Within ML-r2SCAN+rVV10 with HSE06 band edges, Pd(001) on a diamond-structured C(001) substrate is found to have an electron injection barrier of 4.5 eV.
Within ML-r2SCAN meta-GGA, amorphous BMgSiOxNy (B:Mg:Si = 62:29:9, O:N = 64:36) (remark: a learned potential made the glass) is found to have an ε(0) of 6.5.
Within an ML model of a dielectric-dependent hybrid + SOC, the β-Ga2O3/β-(AlxGa1−x)2O3 (x = 0.625) heterojunction, coherently strained to (−201)-oriented β-Al0.25In0.25Ga1.5O3 (remark: this method failed a lab check) is found to have a ΔEc (β-Al1.25Ga0.75O3 relative to β-Ga2O3) of 1.0 eV.
the Y(0001)/1L GaTe contact was studied in ML-r2SCAN+rVV10 with HSE06 band edges (remark: this method failed a lab check), where its electron injection barrier equals 1.0 eV.
Rb4Mn2CdBr12 [Pna21] was studied in ML-r2SCAN+U+rVV10, where its electron band mass equals 3 m_0.
Within ML-r2SCAN meta-GGA, Sm2MnInO6 [P21/c] (at 300 K) is found to have a lattice thermal conductivity κ_pure of isotopically pure material of 4 W m-1 K-1.
Within ML-r2SCAN with HSE06 band edges, Co2Si on Si(110) (remark: this method failed a lab check) is found to have an electron injection barrier of 0.5 eV.
amorphous Si0.53La0.25Y0.19Zr0.03O1.78 was studied in ML-r2SCAN+rVV10 (remark: a learned potential made the glass), where its ΔEf equals -3.4 eV/atom.
Within ML-r2SCAN meta-GGA, Dy2MnAl3Rh3 [P-3m1] is found to have a formation energy of -0.9 eV/atom.
The (01-12) facet of LiYTe2 [R-3m] was studied in ML-r2SCAN+rVV10, where its γ_surf equals 0.5 J/m².
amorphous SiAlMgSrOxNy (Si:Al:Mg:Sr = 43:24:18:15, O:N = 50:50) was studied in ML-r2SCAN with HSE06's shift (remark: a learned potential made the glass; this method failed a lab check), where its predicted Eg (Tauc) equals 4.5 eV.
amorphous Ti57N43 oxide was studied in ML-r2SCAN with HSE06's shift (remark: a learned potential made the glass; this method failed a lab check), where its predicted Eg (Tauc) equals 3.9 eV.